LiMg<sub>14</sub>Ni<sub>4</sub>MoO<sub>20</sub> in P2<sub>1</sub>/m, (0 0 1) surface; ML-r2SCAN+U+rVV10; ionization energy: 3.5 eV
dimagnesium diphosphate (Mg<sub>2</sub>P<sub>2</sub>O<sub>7</sub>) in P2<sub>1</sub>/c, (1 1 0) surface; ML-r2SCAN; ionization energy: 7.4 eV
La<sub>2</sub>ZnHfO<sub>6</sub> in P2<sub>1</sub>/c, (1 1 -3) surface; ML-r2SCAN; ionization energy: 5.9 eV
anhydrous magnesium chloride (MgCl<sub>2</sub>) in R-3m, (11-26) surface; ML-r2SCAN+rVV10; ionization energy: 8.1 eV
Cs<sub>2</sub>Lu<sub>2</sub>Hf<sub>3</sub>O<sub>10</sub> in C2/c, (0 0 1) surface; ML-r2SCAN+U+rVV10; ionization energy: 3.4 eV
Ca<sub>3</sub>GaN<sub>3</sub> in C2/m, (2 0 -1) surface; ML-r2SCAN; ionization energy: 2.8 eV
Mg<sub>3</sub>InN<sub>3</sub> in C2/m, (1 1 0) surface; ML-r2SCAN; ionization energy: 4.4 eV
Ni4Ta2O9 in Pbcn, (100) surface; ML-r2SCAN+rVV10; ionization energy: 5.6 eV
AgGaSiO4 in I-4, (100) surface; ML-r2SCAN; ionization energy: 6.9 eV
Li<sub>3</sub>In<sub>2</sub>N<sub>3</sub> in R-3m, (10-11) surface; ML-r2SCAN; ionization energy: 3.5 eV
Ag2ZnLa2S5 in Cm, (111) surface; ML-r2SCAN+rVV10; ionization energy: 5.2 eV
AuBiP<sub>2</sub>S<sub>6</sub> in P-1, (0 1 0) surface; ML-r2SCAN+rVV10; ionization energy: 6.1 eV
SbNH<sub>3</sub>F<sub>6</sub> in C2/c, (1 0 1) surface; ML-r2SCAN+rVV10; ionization energy: 9.8 eV
Rb<sub>3</sub>AgGeP<sub>2</sub>S<sub>9</sub> in P-1, (-2 2 1) surface; ML-r2SCAN; ionization energy: 4.9 eV
KNaLaTaS<sub>5</sub> in P4/nmm, (0 0 1) surface; ML-r2SCAN; ionization energy: 4.7 eV
HfSSe in P2<sub>1</sub>/m, (0 0 1) surface; ML-r2SCAN+D4; ionization energy: 6.1 eV
Zn<sub>3</sub>Ga<sub>3</sub>N<sub>5</sub> in P2/m, (0 0 1) surface; ML-r2SCAN; ionization energy: 4.2 eV
KAlPaN3 (131) in Cmcm, #63; ML-r2SCAN; ionization energy: 3.4 eV
Ba<sub>6</sub>Sc<sub>7</sub>AlN<sub>12</sub> in R3m, (01-18) surface; ML-r2SCAN; ionization energy: 2.2 eV
GaLuS<sub>3</sub> in P3<sub>1</sub>21, (01-12) surface; ML-r2SCAN; ionization energy: 6.3 eV
C<sub>12</sub>H<sub>8</sub>P<sub>8</sub> in P-1, (1 1 0) surface; ML-r2SCAN; ionization energy: 5.3 eV
Ba<sub>4</sub>B<sub>8</sub>Ge<sub>15</sub> in I-42m, (0 0 1) surface; ML-r2SCAN; ionization energy: 3.7 eV
BiVS4 in P21, (001) surface; ML-r2SCAN+rVV10; ionization energy: 6.1 eV
Na2ZnGeSe4 in Pmn21, (011) surface; ML-r2SCAN; ionization energy: 5.2 eV